Estimates for ideal, clean interfaces

ML-predicted r²SCAN+rVV10 predicts that P4132 Nb3Al2C(100) on Fm-3m NbC(100) has an ideal work of separation (W_sep) of 3.2 J/m².